Output of a DFT surrogate for possibly hypothetical materials (not simulated directly)

Crystal & Functional & Remark & Schottky barrier to the conduction band [eV] \\
\hline
1L SnO/HfTe2 & ML-r2SCAN+rVV10 with HSE06 band edges & this method failed a lab check & 2.6 \\
1L PtTe2/ZrSiSe & ML-r2SCAN+rVV10 with HSE06 band edges & this method failed a lab check & 0.9 \\
monolayer HfS2 on VN(100) & ML-r2SCAN+rVV10 with HSE06 band edges & this method failed a lab check & 0.3 \\
1L TiS3/NbC(100) & ML-r2SCAN+rVV10 with HSE06 band edges & this method failed a lab check & 0.1 \\
1L PtSe2/VN(100) & ML-r2SCAN+rVV10 with HSE06 band edges & this method failed a lab check & 0.5 \\
1L PdSe2/NiAl(110) & ML-r2SCAN+rVV10 with HSE06 band edges & this method failed a lab check & 1.0 \\
1L PdSe2/Au(100) & ML-r2SCAN+rVV10 with HSE06 band edges & this method failed a lab check & 0.8 \\
monolayer GaTe on PdTe2 & ML-r2SCAN+rVV10 with HSE06 band edges & this method failed a lab check & 1.0 \\
1L SnSe2/MoSi2(110) & ML-r2SCAN+rVV10 with HSE06 band edges & this method failed a lab check & 0.1 \\
1L WSSe (Se side down)/TiS2 & ML-r2SCAN+rVV10 with HSE06 band edges & this method failed a lab check & 2.0 \\
1L GaS/TaN(110) & ML-r2SCAN+rVV10 with HSE06 band edges & this method failed a lab check & 1.2 \\
monolayer MoTe2 on Ni(100) & ML-r2SCAN+rVV10 with HSE06 band edges & this method failed a lab check & 0.7 \\
1L Bi2Te3/Ag(111) & ML-r2SCAN+rVV10 with HSE06 band edges & this method failed a lab check & -0.8 \\
1L α-In2Se3 (tetrahedral In down)/Nb(110) & ML-r2SCAN+rVV10 with HSE06 band edges & this method failed a lab check & 0.5 \\
1L Bi2Se3/Au(111) & ML-r2SCAN+rVV10 with HSE06 band edges & this method failed a lab check & -0.7 \\
1L Sb2Te3/Mo(100) & ML-r2SCAN+rVV10 with HSE06 band edges & this method failed a lab check & -0.2 \\
1L ZrNCl/TaN(110) & ML-r2SCAN+rVV10 with HSE06 band edges & this method failed a lab check & -0.2 \\
1L GaSe/Ru(0001) & ML-r2SCAN+rVV10 with HSE06 band edges & this method failed a lab check & 0.9 \\
1L GeSe/Cd(0001) & ML-r2SCAN+rVV10 with HSE06 band edges & this method failed a lab check & 0.7 \\
1L PbI2/Cr(110) & ML-r2SCAN+rVV10 with HSE06 band edges & this method failed a lab check & 1.0 \\
1L HfSe2/Ru(0001) & ML-r2SCAN+rVV10 with HSE06 band edges & this method failed a lab check & 0.3 \\
monolayer Sb2Te3 on Sb(0001) & ML-r2SCAN+rVV10 with HSE06 band edges & this method failed a lab check & -0.2 \\
1L WSSe (S side down)/PdTe2 & ML-r2SCAN+rVV10 with HSE06 band edges & this method failed a lab check & 0.8 \\
1L HfSe2/Pt(111) & ML-r2SCAN+rVV10 with HSE06 band edges & this method failed a lab check & 0.5 \\